# Surrogate-model predictions (not first-principles results)

Within ML-DFT-r2SCAN, monoclinic VO$_{2}$(OH)·H$_{2}$O (Pc) is found to have a r2SCAN gap without the coupling of 2.74 eV.
Within ML-DFT-r2SCAN, orthorhombic Au3 Ir1 Sc4 (Pmmm) is found to have a states at Fermi level of 0.62 per eV per atom.
A substitutional barium impurity at the gold site (Ba$_\text{Au}$) in monoclinic Au2 Hg1 S1 Se3 Si1 (Cm) (in the growth that favours it most) was studied in ML-r2SCAN with HSE06 band edges (remark: further charges may be stable), where its formation energy with Fermi level at valence band top (charge 0) equals 2.00 eV.
Within ML-DFT-r2SCAN, La2Ni3Cu9Fe7 (P-6) is found to have a Debye temperature of 335 K.
Within ML-r2SCAN+rVV10, Fm-3m Mg2Sn(110) on Pnma CaSnO3(010) is found to have a shortest distance across of 1.98 Å.
Within ML-DFT-r2SCAN, hexagonal Ga1 Mn3 Si4 V3 (P$\bar{6}$2m) is found to have an elastic constant (C44) of 108.4 GPa.
triclinic C$_{14}$H$_{28}$Ta$_{2}$O$_{12}$Zn (P$\bar{1}$) was studied in ML-r2SCAN+rVV10 shifted to the HSE06 gap, where its onset of direct absorption at 10 per μm equals 4.71 eV.
BaLu4MnSe2O11 (Pm) was studied in ML-r2SCAN and HSE06, where its largest harvesting figure equals 2.82 GPa.
tetragonal As4 Cu1 Ga1 Zn2 (I$\bar{4}$2m) was studied in ML-DFT-r2SCAN, where its largest longitudinal d equals 1.6 pC/N.
Within ML-DFT-r2SCAN, orthorhombic ordered Hg$_{0.5}$Cd$_{0.5}$S (Pmc2$_{1}$) is found to have an ionic permittivity of 7.1.
rhombohedral Al2 Ge3 N6 (R$\bar{3}$c) was studied in ML-DFT-r2SCAN, where its mean longitudinal polar phonon equals 91.9 meV.
NbTiSn (P63/mmc) was studied in ML-DFT-r2SCAN, where its colour CIELAB (L*) equals 77.5.